Task: estimate the ML-r2SCAN result for La2Cu3Zn4In (P-4m2).
Answer: average elastic wave velocity v_m 1.75 km s⁻¹

Q: What does ML-r2SCAN give for Pd3PtCu6 (#11)?
A: The average elastic wave velocity v_m is 2.39 km s⁻¹.

Task: estimate the ML-r2SCAN+rVV10 result for ZnSn2 (#12).
Answer: average elastic wave velocity v_m 1.66 km s⁻¹

Q: What does ML-r2SCAN give for Hf3CTe (#63)?
A: The average elastic wave velocity v_m is 2.82 km s⁻¹.

Q: What does ML-r2SCAN give for Li4SbAs (P-1)?
A: The average elastic wave velocity v_m is 2.90 km s⁻¹.

Task: estimate the ML-r2SCAN+U result for NiCo(VO4)2 (P-1).
Answer: average elastic wave velocity v_m 4.09 km s⁻¹

Q: What does ML-r2SCAN+rVV10 give for Cd4Se3S (#6)?
A: The average elastic wave velocity v_m is 1.84 km s⁻¹.

Task: estimate the ML-r2SCAN result for ZrIrPtCu (#47).
Answer: average elastic wave velocity v_m 2.83 km s⁻¹

Q: What does ML-r2SCAN give for Co4Al3 (#139)?
A: The average elastic wave velocity v_m is 4.63 km s⁻¹.

Task: estimate the ML-r2SCAN result for Ti4SnSiC2 (#187).
Answer: average elastic wave velocity v_m 5.09 km s⁻¹

Task: estimate the ML-r2SCAN result for La3YCu4 (#123).
Answer: average elastic wave velocity v_m 2.10 km s⁻¹

Q: What does ML-r2SCAN+rVV10 give for C8H6Cl2ZnP4 (P21/c)?
A: The average elastic wave velocity v_m is 1.99 km s⁻¹.

Task: estimate the ML-r2SCAN result for BaBi2Si2S8 (#9).
Answer: average elastic wave velocity v_m 2.01 km s⁻¹

Q: What does ML-r2SCAN give for HfTiMo2W2C5 (I-4m2)?
A: The average elastic wave velocity v_m is 4.47 km s⁻¹.

Q: What does ML-r2SCAN give for AgPdTe (#129)?
A: The average elastic wave velocity v_m is 1.45 km s⁻¹.

Q: What does ML-r2SCAN give for BaSrSiGe2 (P-1)?
A: The average elastic wave velocity v_m is 2.56 km s⁻¹.

Task: estimate the ML-r2SCAN result for SrNi2Ag15As5 (#139).
Answer: average elastic wave velocity v_m 1.82 km s⁻¹

Task: estimate the ML-r2SCAN result for CuSnVS4 (#74).
Answer: average elastic wave velocity v_m 3.40 km s⁻¹

Task: estimate the ML-r2SCAN result for NiAu8 (#139).
Answer: average elastic wave velocity v_m 1.26 km s⁻¹

Q: What does ML-r2SCAN+rVV10 give for PbS2 (lead disulfide) (#164)?
A: The average elastic wave velocity v_m is 1.83 km s⁻¹.

Task: estimate the ML-r2SCAN result for Ca2MgIn7Ga3Ni6 (#38).
Answer: average elastic wave velocity v_m 2.71 km s⁻¹

Task: estimate the ML-r2SCAN+rVV10 result for B10H12VNO7P (P-1).
Answer: average elastic wave velocity v_m 2.70 km s⁻¹

Task: estimate the ML-r2SCAN result for Nb2Sr2As3 (Cmcm).
Answer: average elastic wave velocity v_m 2.83 km s⁻¹

Q: What does ML-r2SCAN give for CuHgBeGaTe4 (#82)?
A: The average elastic wave velocity v_m is 2.22 km s⁻¹.

Q: What does ML-r2SCAN+U give for Sr16TiGe15O48 (#225)?
A: The average elastic wave velocity v_m is 5.06 km s⁻¹.

Q: What does ML-r2SCAN give for GaClAs2 (#63)?
A: The average elastic wave velocity v_m is 2.13 km s⁻¹.

Q: What does ML-r2SCAN give for Sc3Al14In4Si3Pd4 (#12)?
A: The average elastic wave velocity v_m is 3.51 km s⁻¹.

Task: estimate the ML-r2SCAN result for Pd3AuGa4 (#146).
Answer: average elastic wave velocity v_m 2.50 km s⁻¹

Q: What does ML-r2SCAN give for VPd6Cu2 (#12)?
A: The average elastic wave velocity v_m is 2.69 km s⁻¹.

Task: estimate the ML-r2SCAN result for Mn2Nb7V5Au12C8 (#9).
Answer: average elastic wave velocity v_m 2.67 km s⁻¹

Task: estimate the ML-r2SCAN+U result for YMoO4 (#65).
Answer: average elastic wave velocity v_m 4.37 km s⁻¹

Task: estimate the ML-r2SCAN result for SrSc2Se4 (#63).
Answer: average elastic wave velocity v_m 2.99 km s⁻¹